The numbers that follow are not calculations or measurements: all are machine-learned estimates of what the specified method would give. Some random noise has been added.

At the ML-predicted r²SCAN level, the interface segregation energy for Bi occupying one Si site at the junction of Sn0.6Zn0.4O1.6 and Si(100) (remark: an idealized interface; a learned potential made the glass) is -1.65 eV.
Note on a single Co adatom in the first coordination shell of Cr substituting for Te in ML MoTe2: association energy (energy released on pairing, with all species neutral) with ML-predicted HSE is 1.5 eV.
Based on ML-predicted r²SCAN, the segregation energy (minimum dopant energy over interface sites minus its energy within the semiconductor) for Zn at an interstitial site at the plane of contact between HfGe and Si(111) (remark: an idealized interface) is estimated at -1.7 eV.
Entry for NiSi(111) coated with Pb(001), with 1.44 ML of B at the boundary (remark: not checked against measurements): ML-predicted r²SCAN relaxed interfacial work of separation = about 0.6 J/m^2.
Within the ML-predicted HSE approximation, the binding energy (positive if they attract) (between neutral defects) for the Cr-Zr pair (Cr_i–Zr_i) in zinc-blende Si0.5Ge0.5 (long-range-ordered alloy) takes the value 1.3 eV.
For F at an interstitial site held at a vacancy decorated with two As on adjacent substitutional sites in diamond cubic Si (Fd-3m) (remark: all defects neutral), the binding energy of the added interstitial at the ML-predicted HSE level of theory is about 2.95 eV.
The predicted binding energy (positive if bound) for neutral pair from neutral constituents for the Sb–Sb complex (Sb_Al–Sb_O) in alpha-aluminum oxide, using ML-predicted HSE, is 5.09 eV.
The ML-predicted HSE result for the binding energy (neutral defects, energy released on pairing) of Mo on Ga's site next to interstitial Fe in zinc-blende GaP (F-43m) is 1.4 eV.
For the interfacial work of separation of the interface between Bi(0001) and MgB-ended MgB2(10-14) containing Mn at 7.8 atoms per nm² (remark: not checked against measurements), ML-predicted r²SCAN yields 1.5 J/m^2.
For reference, the ML-predicted HSE association energy for neutral defects (positive = bound) for a complex of platinum at the silicon position and scandium at the germanium position in zinc-blende Si0.5Ge0.5 (an ordered alloy) is 2.0 eV.
Result for a pair made of the platinum interstitial and the ruthenium interstitial in α-Ge, ML-predicted HSE level, binding energy (isolated defects minus complex) for neutral pair from neutral constituents: 1.1 eV.
ML-predicted HSE | the Ag(Sr)-Zn(Ti) associate in tetragonal O3SrTi (I4/mcm) | pairing energy (positive = bound) for neutral pair from neutral constituents | -0.2 eV
If you need the binding energy E_b (neutral pair from neutral constituents, energy cost of separating the pair) for substitutional Te neighboring a Nb interstitial in diamond-cubic germanium, ML-predicted HSE gives about 0.58 eV.
